## HfTe$_{2}$ contact to 1L GaTe
ML-r2SCAN+rVV10 with HSE06 band edges results
remark: this method failed a lab check
electron barrier height: 1.28 eV